Within ML-r²SCAN+rVV10, Sb and Se on each other's sites in Sb3Se4 [R-3m] (charge: 0) is found to have a site-exchange energy for two neighboring atoms of 0.3 eV. The (001) surface of Ac2ScGaO6 [P21/c] was studied in ML-r²SCAN+rVV10, where its E_vac − E_VBM equals 5.2 eV. Within ML-DFT-r2SCAN, the Al_Ba–Ba_Al double antisite in monoclinic barium aluminum nitride Ba₃Al₂N₄ [C2/c, no. 15] (charge: 0) is found to have a site-exchange energy for two neighboring atoms of 4.3 eV. Within ML-r²SCAN+rVV10 with HSE06 band edges, rock-salt LiF (100) on an orthorhombic V₂MoO₈ (010) substrate is found to have a valence band offset (LiF relative to V₂MoO₈) of -1.8 eV.